These calculated values have been blurred a little, so none is exact

Compound & System & Theory & Result \\
\hline
4H-SiC & first-neighbour pair formed by the N-on-C substitution and an extra H atom between lattice sites & approximate HSE06 & +2/0 level relative to the VBM 1.07 eV \\
corundum (Al2O3) & extra, interstitial hydrogen atom paired with a hydrogen atom at an interstitial site & approximate HSE06 & binding energy (positive if they attract) (between neutral defects) 4.65 eV \\